ML estimates (not calculations).

crystalline Ta3Be on amorphous ZrO2 / ML-DFT-r2SCAN (remark: a learned potential made the glass; this method failed a lab check) / Φ_m,eff 3.70 eV
TcPd on top of Al₂O₃ / ML-DFT-r2SCAN (remark: a learned potential made the glass; this method failed a lab check) / Φ_m,eff 4.65 eV
Hf₃Sb on top of HfO₂ / ML-DFT-r2SCAN (remark: a learned potential made the glass; this method failed a lab check) / Φ_m,eff 3.44 eV
crystalline Rh₃Os on top of ZrO₂ / ML-DFT-r2SCAN (remark: a learned potential made the glass; this method failed a lab check) / Φ_m,eff 4.79 eV
PtSi on amorphous HfO2 / ML-DFT-r2SCAN (remark: a learned potential made the glass; this method failed a lab check) / Φ_m,eff 4.15 eV
TlZr on amorphous SiO2 / ML-DFT-r2SCAN (remark: a learned potential made the glass; this method failed a lab check) / Φ_m,eff 3.96 eV
Mg3Al on amorphous ZrO2 / ML-DFT-r2SCAN (remark: a learned potential made the glass; this method failed a lab check) / Φ_m,eff 3.51 eV
IrPt on amorphous Al2O3 with 2 O/nm² between them / ML-DFT-r2SCAN (remark: a learned potential made the glass; this method failed a lab check) / Φ_m,eff 5.62 eV
AlAu on top of Al₂O₃, interfacial oxygen 2 nm⁻² / ML-DFT-r2SCAN (remark: a learned potential made the glass; this method failed a lab check) / Φ_m,eff 4.13 eV
Ta₃Nb on top of HfO₂ / ML-DFT-r2SCAN (remark: a learned potential made the glass; this method failed a lab check) / Φ_m,eff 3.74 eV
NiOs on top of Al₂O₃ / ML-DFT-r2SCAN (remark: a learned potential made the glass; this method failed a lab check) / Φ_m,eff 4.47 eV
NiPd on top of HfO₂ / ML-DFT-r2SCAN (remark: a learned potential made the glass; this method failed a lab check) / Φ_m,eff 4.64 eV
TcCd on amorphous Al2O3 with 7 O/nm² between them / ML-DFT-r2SCAN (remark: a learned potential made the glass; this method failed a lab check) / Φ_m,eff 5.06 eV
Al₃W on top of HfO₂ / ML-DFT-r2SCAN (remark: a learned potential made the glass; this method failed a lab check) / Φ_m,eff 3.53 eV
AlPd on top of HfSiO₄ / ML-DFT-r2SCAN (remark: a learned potential made the glass; this method failed a lab check) / Φ_m,eff 4.28 eV
TaN on top of SiO₂ / ML-DFT-r2SCAN (remark: a learned potential made the glass; this method failed a lab check) / Φ_m,eff 3.96 eV
Pt₃Ca on top of Al₂O₃, interfacial oxygen 2 nm⁻² / ML-DFT-r2SCAN (remark: a learned potential made the glass; this method failed a lab check) / Φ_m,eff 4.43 eV
Zr₃Ni on top of HfO₂, interfacial oxygen 4.5 nm⁻² / ML-DFT-r2SCAN (remark: a learned potential made the glass; this method failed a lab check) / Φ_m,eff 3.56 eV
AgMg on top of Al₂O₃ / ML-DFT-r2SCAN (remark: a learned potential made the glass; this method failed a lab check) / Φ_m,eff 3.48 eV
crystalline W₃TiN₄ on top of Al₂O₃, interfacial oxygen 7 nm⁻² / ML-DFT-r2SCAN (remark: a learned potential made the glass; this method failed a lab check) / Φ_m,eff 5.68 eV
Y₃Ga on top of ZrO₂, interfacial oxygen 7 nm⁻² / ML-DFT-r2SCAN (remark: a learned potential made the glass; this method failed a lab check) / Φ_m,eff 3.49 eV
largely disordered Ir₃La on top of Al₂O₃ / ML-DFT-r2SCAN (remark: a learned potential made the glass; this method failed a lab check) / Φ_m,eff 3.86 eV
Pd on top of HfSiO₄ / ML-DFT-r2SCAN (remark: a learned potential made the glass; this method failed a lab check) / Φ_m,eff 5.17 eV
Zr₃Cu on top of ZrO₂ / ML-DFT-r2SCAN (remark: a learned potential made the glass; this method failed a lab check) / Φ_m,eff 3.73 eV